Formula  Method  Remark  n-SBH [eV]
1L HfSe2 contacted by Sn(101)  ML-r2SCAN+rVV10 with HSE06 band edges  this method failed a lab check  0.23